ML-r2SCAN+rVV10 gives hexagonal Tb(0001) grown on trigonal Er2O2Se(0001) (remark: this method failed a lab check) a W_sep of 1.62 J/m².

ML-r2SCAN+rVV10 predicts that I-42d CuBS2(101) on P-421m BaS3(001) (remark: this method failed a lab check) has a W_sep of 0.71 J/m².